Surrogate-model predictions

Ni(001) on SiO2(111) (α-cristobalite structure) by ML-predicted r2SCAN+rVV10 (remark: this method failed a lab check: a work of adhesion's change between two substrates) → interface separation energy 1.09 J/m2
Cu3Sn (001)/CaAl4O7 (100) stack by ML-predicted r2SCAN+rVV10 (remark: this method failed a lab check: work of separation) → work of separation per unit area 0.74 J/m2